Calculated results with some random noise added

- silicon, 1NN complex of B at a site normally held by Si with an interstitial Li atom: approximate HSE06 binding energy with the Fermi level at mid-gap 0.8 eV
- β-Ga2O3, C_O-Ge_Ga complex: approximate HSE06 energy released by the reaction C_O(0) + Ge_Ga(+1) → C_O–Ge_Ga(+1) 0.39 eV
- hafnon, HfSiO4, vacancy left by a missing Hf atom directly beside the V_O defect: approximate HSE06 (remark: v_Hf(-4) may not be converged) binding energy (positive if they attract) (Fermi level at mid-gap) 3.28 eV
- alpha-Al2O3 in R-3c, interstitial H beside Cl on the O site: approximate HSE06 binding energy (positive if they attract) (Cl_O(+1) + H_i(-1) → Cl_O–H_i(0)) 0.74 eV
- alpha-quartz SiO2, Ge substituting for Si and an interstitial Cu atom side by side: approximate HSE06 complex binding energy, Ge_Si(0) + Cu_i(+2) → Ge_Si–Cu_i(+2) -0.07 eV
- HfO2 in Pca21, Al on Hf's site next to N on O's site: approximate HSE06 defect-pair binding energy for Al_Hf(-1) + N_O(0) → Al_Hf–N_O(-1) 0 eV
- quartz-type GeO2, P on the Ge site next to Y substituting for Ge: approximate HSE06 (remark: Y_Ge can rearrange into a lower defect) neutral-state association energy 4.78 eV
- wurtzite GaN, nearest-neighbour configuration of B on the Ga sublattice and a single Ga interstitial: approximate HSE06 (remark: B_Ga–Ga_i(+3) has rearranged away from the named sites) binding energy when E_F lies at the valence band's top 3.11 eV
- cubic Y2O3 in Ia-3, nearest-neighbor pair of the Y vacancy and Si at an Y site: approximate HSE06 complex binding energy for total charge -2 1.41 eV
- monoclinic ZrO2 in P21/c, Si at a site normally held by Zr next to a single C atom replacing O: approximate HSE06 (remark: the host may rearrange around C_O–Si_Zr(+6); C_O–Si_Zr(+6) may not be converged; C_O(+6) may not be converged) binding energy with the Fermi level at the host's own trapped hole's level 1.54 eV
- rutile SnO2, fluorine atom occupying an oxygen site paired with tantalum substituting for tin: approximate HSE06 binding energy (positive if they attract) (F_O(+1) + Ta_Sn(+1) → F_O–Ta_Sn(+2)) -0.34 eV
- zinc-blende GaAs, nearest-neighbour pair of the Sn_Ga substitutional defect and substitutional B on the Ga site: approximate HSE06 neutral-state association energy 0.4 eV
- Hf0.5Zr0.5O2 in hafnia's polar orthorhombic form, with Hf and Zr in alternate (001) planes, interstitial hydrogen beside aluminum in place of one zirconium atom: approximate HSE06 fixed-charge binding energy (q = -2) 0.1 eV
- 2H-WSe2, nearest-neighbour pair of an empty Se lattice site and one Re atom in place of a host W atom: approximate HSE06 (remark: the donor level of Re_W is probably too deep) reaction energy gain for Re_W(0) + v_Se(-1) → Re_W–v_Se(-1) 0.38 eV
- wurtzite ZnO, Al on Zn's site next to N on O's site: approximate HSE06 (remark: the host may rearrange around N_O(+3)) binding energy (Fermi level at the valence band's top) -1.61 eV
- 4H-SiC, nearest-neighbor pair of Ti at a Si site and an O_C substitution: approximate HSE06 binding energy for O_C(+1) + Ti_Si(0) → O_C–Ti_Si(+1) 1.46 eV